Machine-learning estimates, not calculations

At the ML-predicted r2SCAN+rVV10 level, P-6m2 NbN(10-12)/P4/mmm TiAlN2(001) [rock salt (100)] shows a work of separation of 3.68 J/m2.
According to ML-predicted r2SCAN+rVV10, Pnnm CuSe2(101)/Immm V3B4(001) has a work of separation of 3.55 J/m2.
At the ML-predicted r2SCAN+rVV10 level, Pm-3m YZn(111)/P-3m1 MgBe2N2(0001) (remark: this method failed a lab check: work of separation) shows a work of separation of 1.22 J/m2.
At the ML-predicted r2SCAN+rVV10 level, I-42d MgGeAs2(110)/F-43m AlAs(110) shows a work of separation of 1.66 J/m2.
According to ML-predicted r2SCAN+rVV10, Au(111) on NbC(001) (rock salt structure) (remark: this method has passed no lab check, and failed one on pairs that react) has a work of separation of 1.7 J/m2.
According to ML-predicted r2SCAN+rVV10, the Ni(001)–GeO2(101) (rutile structure) interface (remark: this method failed a lab check: a work of adhesion's change between two substrates) has a work of separation of 2.23 J/m2.
According to ML-predicted r2SCAN+rVV10, P63/mcm Sc5Ge3(10-11)/Fm-3m Ir(100) has a work of separation of 4.75 J/m2.
According to ML-predicted r2SCAN+rVV10, Ag(111) on V-ended VB2(0001) (aluminium diboride structure) (remark: this method has passed no lab check, and failed one on pairs that react) has a work of separation of 3.26 J/m2.
According to ML-predicted r2SCAN+rVV10, P63/mmc Ti(0001) on F-43m DyNiSb(110) (remark: this method failed a lab check: work of separation) has a work of separation of 3.08 J/m2.
At the ML-predicted r2SCAN+rVV10 level, Fm-3m PaAs(100)/P63mc BeO(11-20) (remark: this method failed a lab check: work of separation) shows a work of separation of 0.58 J/m2.
At the ML-predicted r2SCAN+rVV10 level, Fm-3m Th(110)/P21/c SrBiO3(010) (remark: this method failed a lab check: work of separation) shows a work of separation of 4.6 J/m2.
At the ML-predicted r2SCAN+rVV10 level, P42/mnm MgF2(101)/Pnma BaI2(001) shows a work of separation of 0.44 J/m2.
According to ML-predicted r2SCAN+rVV10, Cmc21 Si2N2O(110) on R-3 ZnTiO3(10-14) has a work of separation of 1.73 J/m2.
At the ML-predicted r2SCAN+rVV10 level, Fm-3m Co2FeSi(110)/Cmcm TiSi2(021) shows a work of separation of 3.6 J/m2.
According to ML-predicted r2SCAN+rVV10, P63/mmc Re(0001)/R-3 MgPSe3(0001) (remark: this method failed a lab check: work of separation) has a work of separation of 1.94 J/m2.
At the ML-predicted r2SCAN+rVV10 level, Pm-3m LaPb3(111) on P4/mmm MnPd(110) shows a work of separation of 2.05 J/m2.
At the ML-predicted r2SCAN+rVV10 level, P6/mmm TaB2(10-12)/P63/mmc Zr(10-10) shows a work of separation of 4.48 J/m2.
According to ML-predicted r2SCAN+rVV10, I4/mcm Ta2Ni(110)/Fm-3m PbF2(111) (remark: this method failed a lab check: work of separation) has a work of separation of 2.41 J/m2.
According to ML-predicted r2SCAN+rVV10, P63/mmc BN(0001) on R-3m MgCN2(11-20) has a work of separation of 0.36 J/m2.
According to ML-predicted r2SCAN+rVV10, Pm-3m NiAl(110)/Pnma Sb2S3(100) (remark: this method failed a lab check: work of separation) has a work of separation of 0.71 J/m2.
According to ML-predicted r2SCAN+rVV10, I4/mcm Co2B(101) on F-43m BAs(111)B (remark: this method failed a lab check: work of separation) has a work of separation of 2.99 J/m2.
At the ML-predicted r2SCAN+rVV10 level, Fd-3m LiGa(110)/Fm-3m PbSe(110) (remark: this method failed a lab check: work of separation) shows a work of separation of 1.04 J/m2.
At the ML-predicted r2SCAN+rVV10 level, Pm-3m VIr3(110) on C2/c SnNb2O6(100) (remark: this method failed a lab check: work of separation) shows a work of separation of 1.74 J/m2.
At the ML-predicted r2SCAN+rVV10 level, Pnma Cr3C2(001) on P4/mmm NbIr(110) shows a work of separation of 5.74 J/m2.